# Output of a DFT surrogate for materials that may not exist (not simulated directly)

When a-Al₂O₃ with a crystalline TaMnN₂ metal gate is calculated with ML-r²SCAN (remark: a learned potential made the glass; this method failed a lab check), the gate electrode EWF is 4.5 eV.
When a-HfO₂ with a crystalline Ru₃Hf metal gate, with 7 O/nm² at the interface is calculated with ML-r²SCAN (remark: a learned potential made the glass; this method failed a lab check), the gate electrode EWF is 4.7 eV.
We ran ML-r²SCAN on a-HfO₂ with a La₃Ru metal gate (remark: a learned potential made the glass; this method failed a lab check) and found that its gate electrode EWF is 3.3 eV.
When a-HfO₂ with a crystalline W₃Zr metal gate is calculated with ML-r²SCAN (remark: a learned potential made the glass; this method failed a lab check), the gate electrode EWF is 3.7 eV.
We ran ML-r²SCAN on a-HfO₂ with an Ir₃Ti metal gate, with 4.5 O/nm² at the interface (remark: a learned potential made the glass; this method failed a lab check) and found that its gate electrode EWF is 5.0 eV.
When a-Al₂O₃ with a crystalline Ta₃MoN₄ metal gate is calculated with ML-r²SCAN (remark: a learned potential made the glass; this method failed a lab check), the gate electrode EWF is 5.1 eV.
We ran ML-r²SCAN on crystalline WTaN2 on amorphous Al2O3 with 2 O/nm² between them (remark: a learned potential made the glass; this method failed a lab check) and found that its gate electrode EWF is 5.4 eV.
We ran ML-r²SCAN on Ir3W on amorphous HfSiO4 (remark: a learned potential made the glass; this method failed a lab check) and found that its gate electrode EWF is 4.9 eV.
When a-ZrO₂ with a largely disordered Ca₃Mo metal gate, with 7 O/nm² at the interface is calculated with ML-r²SCAN (remark: a learned potential made the glass; this method failed a lab check), the gate electrode EWF is 3.5 eV.
When a-HfO₂ with a crystalline HfTi metal gate is calculated with ML-r²SCAN (remark: a learned potential made the glass; this method failed a lab check), the gate electrode EWF is 3.6 eV.
We ran ML-r²SCAN on crystalline LuTiN2 on amorphous Al2O3 with 2 O/nm² between them (remark: a learned potential made the glass; this method failed a lab check) and found that its gate electrode EWF is 4.2 eV.
We ran ML-r²SCAN on a-SiO₂ with an Ir₃Nb metal gate (remark: a learned potential made the glass; this method failed a lab check) and found that its gate electrode EWF is 4.5 eV.
When crystalline NiN on amorphous ZrO2 with 4.5 O/nm² between them is calculated with ML-r²SCAN (remark: a learned potential made the glass; this method failed a lab check), the gate electrode EWF is 4.9 eV.
We ran ML-r²SCAN on a-HfSiO₄ with a crystalline Mg₃OsN₄ metal gate, with 7 O/nm² at the interface (remark: a learned potential made the glass; this method failed a lab check) and found that its gate electrode EWF is 4.7 eV.
When a-ZrO₂ with a crystalline Au₃Ta metal gate, with 7 O/nm² at the interface is calculated with ML-r²SCAN (remark: a learned potential made the glass; this method failed a lab check), the gate electrode EWF is 5.0 eV.
When a-HfO₂ with a largely disordered Ni₃Be metal gate is calculated with ML-r²SCAN (remark: a learned potential made the glass; this method failed a lab check), the gate electrode EWF is 4.4 eV.
We ran ML-r²SCAN on a-ZrO₂ with a Zr₃Nb metal gate, with 4.5 O/nm² at the interface (remark: a learned potential made the glass; this method failed a lab check) and found that its gate electrode EWF is 3.6 eV.
When Lu3Pt on amorphous SiO2 is calculated with ML-r²SCAN (remark: a learned potential made the glass; this method failed a lab check), the gate electrode EWF is 3.3 eV.
We ran ML-r²SCAN on a-Al₂O₃ with an IrCa metal gate (remark: a learned potential made the glass; this method failed a lab check) and found that its gate electrode EWF is 3.3 eV.
When a-ZrO₂ with a La₃Zr metal gate, with 2 O/nm² at the interface is calculated with ML-r²SCAN (remark: a learned potential made the glass; this method failed a lab check), the gate electrode EWF is 3.5 eV.
We ran ML-r²SCAN on a-Al₂O₃ with a crystalline Rh₃Ti metal gate (remark: a learned potential made the glass; this method failed a lab check) and found that its gate electrode EWF is 4.7 eV.
We ran ML-r²SCAN on crystalline AgTi on amorphous Al2O3 (remark: a learned potential made the glass; this method failed a lab check) and found that its gate electrode EWF is 3.8 eV.
We ran ML-r²SCAN on a-Al₂O₃ with a largely disordered CdZr metal gate (remark: a learned potential made the glass; this method failed a lab check) and found that its gate electrode EWF is 3.6 eV.
When a-HfO₂ with a Ru₃Tl metal gate is calculated with ML-r²SCAN (remark: a learned potential made the glass; this method failed a lab check), the gate electrode EWF is 4.2 eV.